ML-r²SCAN gives the Cu host with O solute at T = 500 K a free energy of segregation to grain boundaries of -0.87 eV.

ML-r²SCAN+rVV10 gives trigonal BiMgSeI3 (space group P3m1) a hole mass of 1.34 m_e.